Within ML-DFT (r2SCAN), Ni2RhSb in P63/mmc is found to have a speed of sound (longitudinal) of 5.15 km s⁻¹.